These calculated values have been blurred a little, so none is exact.

Evaluating the binding energy (positive if they attract) (Fermi level at the valence band's top) for a germanium divacancy (VGe–VGe) in zinc-blende SiGe (F-43m, an ordered alloy) (remark: v_Ge–v_Ge(0) can rearrange into a lower defect; v_Ge(0) can rearrange into a lower defect) with approximate hybrid DFT (HSE06) gives 1.6 eV.
The binding energy (positive if they attract) (v_Sn(0) + H_i(+1) → v_Sn–H_i(+1)) for a Sn vacancy defect complexed with H in an interstitial position (Vac_Sn–H_i) in rutile tin(IV) oxide (P4_2/mnm) (remark: v_Sn–H_i(+1) can rearrange into a lower defect; the host may rearrange around v_Sn–H_i(+1); v_Sn–H_i can rearrange into a lower defect; v_Sn(0) can rearrange into a lower defect; the host may rearrange around v_Sn(0); v_Sn can rearrange into a lower defect), according to approximate PBE0, is 2.0 eV.
Approximate hybrid DFT (HSE06) puts the binding energy (positive if they attract) (Sc_Al(0) + Ti_Al(-1) → Sc_Al–Ti_Al(-1)) for a Sc substitutional on Al complexed with a Ti substitutional on Al (ScAl–TiAl) in wurtzite aluminium nitride at 0.29 eV.
Approximate hybrid DFT (HSE06) binding energy (positive if they attract) (C_O(+4) + S_O(+2) → C_O–S_O(+6)) for a C substitutional on O complexed with a S substitutional on O (CO–SO) in beta-gallium sesquioxide (remark: C_O–S_O(+6) may not be converged; the host may rearrange around C_O–S_O(+6)): about -0.7 eV.
Approximate hybrid DFT (HSE06) predicts the binding energy (positive if they attract) (Fermi level at the valence band's top) for B on Si's site next to S on C's site in 4H-SiC (P63mc) to be about 1.9 eV.
For the binding energy (positive if they attract) (N_O(0) + v_Y(-3) → N_O–v_Y(-3)) of N on O's site next to a vacancy of Y in cubic Y2O3 (Ia-3), approximate DFT (r2SCAN) yields about 0.07 eV.
For a N substitutional on O complexed with a Si substitutional on Hf (NO–SiHf) in hafnium zirconate (Pc, an ordered alloy), the binding energy (positive if they attract) (N_O(+3) + Si_Hf(0) → N_O–Si_Hf(+3)) at the approximate hybrid DFT (HSE06) level of theory is 2.3 eV.
The binding energy (positive if they attract) (Ga_Al(0) + N_i(0) → Ga_Al–N_i(0)) for Ga on Al's site next to interstitial N in wurtzite AlN (P63mc), according to approximate PBE0, is about -0.12 eV.
The short answer is that the approximate hybrid DFT (HSE06) binding energy (positive if they attract) (Ge_Si(0) + Sn_Si(0) → Ge_Si–Sn_Si(0)) for Ge on Si's site next to Sn on Si's site in α-quartz SiO2 (P3221) is -0.03 eV.
As for P on Si's site next to interstitial H in Si2N2O (Cmc21) (remark: P_Si–H_i(+2) is lower with its parts further apart), the binding energy (positive if they attract) (P_Si(+1) + H_i(+1) → P_Si–H_i(+2)) with approximate DFT (r2SCAN) comes out at about -1.2 eV.
Note that the approximate hybrid DFT (HSE06) binding energy (positive if they attract) (Si_Al(+1) + v_Al(-1) → Si_Al–v_Al(0)) for a Si substitutional on Al complexed with an Al vacancy defect (SiAl–VAl) in B3 aluminium arsenide (remark: Si_Al–v_Al can rearrange into a lower defect; v_Al can rearrange into a lower defect) is about 0.49 eV.
If you need the binding energy (positive if they attract) (Fermi level at the conduction band's bottom) for P on Ge's site next to P on Ge's site in diamond-cubic Ge (Fd-3m), approximate hybrid DFT (HSE06) gives about 0.10 eV.
[approximate hybrid DFT (HSE06)] The binding energy (positive if they attract) (Fermi level at mid-gap) for an In substitutional on Zn complexed with a S substitutional on O (InZn–SO) in zincite (zinc monoxide) is about -0.12 eV.
Approximate DFT (r2SCAN) binding energy (positive if they attract) (F_O(+1) + Sr_Hf(+1) → F_O–Sr_Hf(+2)) for a F substitutional on O complexed with a Sr substitutional on Hf (FO–SrHf) in o-hafnium(IV) oxide (Pca2_1) (remark: the host may rearrange around F_O–Sr_Hf(+2); the host may rearrange around Sr_Hf(+1)): 0.08 eV.
